Estimated by a model fitted to DFT

| formula | theory | remark | interfacial work of separation [J/m2] |
|---|---|---|---|
| cubic SrMg(100) deposited on cubic Ti2C(110) | ML-estimated r²SCAN+rVV10 | - | 2.37 |
| fcc Au(111) deposited on monoclinic ScNbO4(010) | ML-estimated r²SCAN+rVV10 | this method failed a lab check: work of separation | 0.62 |
| F-43m GaAs(111)B on F-43m GaP(111)B | ML-estimated r²SCAN+rVV10 | - | 1.52 |
| cubic Cu3Au(111) deposited on rhombohedral HgIn(11-20) | ML-estimated r²SCAN+rVV10 | - | 1.8 |